Tl2Se3 in C2/c, (111) surface
functional: ML-DFT-r2SCAN
ionization energy: 4.61 eV

SnBaNaAsO6 in F-43m, cubic, (110) surface plane
functional: ML-DFT-r2SCAN
ionization energy: 6.48 eV